Estimates only: a machine-learned model predicted what each named method would give, and no value below is a calculation or measurement. Some random noise has been added.

Density functional theory with estimated DFT-HSE06 puts the total binding energy (fully separated minus clustered, neutral charge states throughout) for the Mg3NV cluster in germanium at 4.1 eV.
With estimated DFT-HSE06, the binding energy of the complex for neutral pair from neutral constituents (energy released on pairing) for a substitutional Cr atom paired with a substitutional Sr atom in Ge (germanium) is 1.5 eV.
In estimated DFT-HSE06, the E_bind (positive if bound) for neutral pair from neutral constituents associated with an interstitial Ag atom next to an interstitial O atom (Ag_i–O_i) in zinc-blende Si0.5Ge0.5 (atomically ordered alloy) is 0.27 eV.
Estimated DFT-HSE06 binding energy (positive if they attract) (between neutral defects) for Bi on Ge's site next to interstitial Ru in diamond-cubic Ge (Fd-3m): 0.60 eV.
Q: What is the estimated DFT-HSE06 capture energy (drop in energy on adding one neutral interstitial to the neutral cluster) for Ge containing the Hf_i defect attached to a vacancy with three N on neighbouring lattice sites? A: 4.5 eV.
Estimated DFT-HSE06 predicts the interstitial binding energy (relative to the existing neutral cluster and a distant neutral interstitial, positive if bound) for an extra Cr atom between lattice sites added to the Be4V cluster in Si to be about 2.2 eV.
With estimated DFT-HSE06, the stepwise interstitial binding energy for the defect in silicon made by adding a single Zr interstitial to the dopant-decorated vacancy Se4V (remark: all defects neutral) is 1.2 eV.
Estimated DFT-HSE06 puts the binding energy (positive if they attract) (between neutral defects) for a nearest-neighbor In_Ge–Liᵢ pair in zinc-blende Si₀.₅Ge₀.₅ (an ordered alloy) at 1.8 eV.
Note that the estimated DFT-HSE06 capture energy (drop in energy on adding one neutral interstitial to the neutral cluster) for interstitial O added to a vacancy whose nearest neighbours include four Sn in Ge (germanium) is 1.9 eV.
Property: binding energy (positive if they attract) (between neutral defects); system: a substitutional O atom adjacent to a Pt interstitial (O_Si–Pt_i) in silicon-I; estimated DFT-HSE06 value: 2.23 eV.
Next is a pair made of zinc replacing silicon and oxygen replacing silicon in zinc-blende SiGe (ordered alloy phase), where estimated DFT-HSE06 puts the binding energy (positive if they attract) (between neutral defects) at 1.31 eV.
With exchange and correlation described by estimated DFT-HSE06, the trapping energy (energy released when the neutral cluster binds one more neutral interstitial) for a vacancy with three Bi on neighbouring lattice sites in diamond cubic elemental silicon (Fd-3m, No. 227) with a single Zn interstitial attached is 2.70 eV.
Going by estimated DFT-HSE06, the complex binding energy (isolated defects minus complex) for neutral defects for a pair made of B at a substitutional site and Bi at a substitutional site in Ge should be 1.3 eV.
Evaluating the binding energy of the complex for neutral defects (isolated defects minus complex) for Ge-site C complexed with Ge-site Sc in zinc-blende SiGe (No. 216, ordered alloy phase) with estimated DFT-HSE06 gives 0.5 eV.
In estimated DFT-HSE06, the binding energy (positive if they attract) (between neutral defects) associated with interstitial Co next to interstitial Ta in diamond cubic Si (Fd-3m) is 1.4 eV.
The pairing energy for neutral pair from neutral constituents (positive = bound) obtained with estimated DFT-HSE06 for Mn on Ge's site next to interstitial Sc in zinc-blende SiGe (F-43m, an ordered alloy) is 2.3 eV.
Using estimated DFT-HSE06, we find that the trapping energy (energy released when the neutral cluster binds one more neutral interstitial) for the Na_i defect attached to the Sn4V cluster in diamond-cubic germanium is 0.65 eV.
In the estimated DFT-HSE06 description of the Ta interstitial added to a vacancy with one Sb on neighbouring lattice sites in diamond cubic Si (Fd-3m), the attachment energy (one extra neutral interstitial joining a neutral cluster, positive if bound) is 2.8 eV.
